{"compound": "Y3Ti10InGa6", "space_group": "R-3m", "method": "ML-PBEsol+SOC", "resistivity at 300 K [μΩ cm]": 144}
{"compound": "ZrTa2Nb2Cu4Pb3", "space_group": "P4_2/mmc", "method": "ML-DFT (PBEsol)", "resistivity at 300 K [μΩ cm]": 51}
{"compound": "Sr5HfTi2Ga5Au2", "space_group": "I4/mmm", "method": "ML-r2SCAN meta-GGA", "resistivity at 300 K [μΩ cm]": 98}
{"compound": "Fe3AuPb2", "space_group": "P4/mmm", "method": "ML-r2SCAN meta-GGA", "resistivity at 300 K [μΩ cm]": 30.0}
{"compound": "Sr2Li2Mg4Fe5B2Sb5", "space_group": "P-3m1", "method": "ML-r2SCAN meta-GGA", "resistivity at 300 K [μΩ cm]": 64}
{"compound": "Y3Nb12Ga12Ni4", "space_group": "Pnma", "method": "ML-r2SCAN meta-GGA", "resistivity at 300 K [μΩ cm]": 129}
{"compound": "Co2Ni3Mo5P10", "space_group": "P6_3/mmc", "method": "ML-r2SCAN meta-GGA", "resistivity at 300 K [μΩ cm]": 37.7}
{"compound": "Zr3B4", "space_group": "Immm", "method": "ML-r2SCAN meta-GGA", "resistivity at 300 K [μΩ cm]": 16.1}
{"compound": "ThCu2Sn2BiPb7", "space_group": "R-3m", "method": "ML-r2SCAN meta-GGA", "resistivity at 300 K [μΩ cm]": 56}
{"compound": "ScTi8AlN6", "space_group": "Pmc2_1", "method": "ML-PBEsol+SOC", "resistivity at 300 K [μΩ cm]": 54}
{"compound": "Y3Ag4Ge4", "space_group": "Immm", "method": "ML-r2SCAN meta-GGA", "resistivity at 300 K [μΩ cm]": 30.2}
{"compound": "Tb6HgSe4", "space_group": "C2/m", "method": "ML-DFT (PBEsol)", "resistivity at 300 K [μΩ cm]": 69}
{"compound": "ZrTiOs2", "space_group": "Fm-3m", "method": "ML-DFT (PBEsol)", "resistivity at 300 K [μΩ cm]": 6.5}
{"compound": "RhAu2", "space_group": "Imma", "method": "ML-r2SCAN meta-GGA", "resistivity at 300 K [μΩ cm]": 13.3}
{"compound": "CaCu9Pd4", "space_group": "I4/mcm", "method": "ML-DFT (PBEsol)", "resistivity at 300 K [μΩ cm]": 6.1}
{"compound": "W2Ir3B5", "space_group": "Imm2", "method": "ML-DFT (PBEsol)", "resistivity at 300 K [μΩ cm]": 21.4}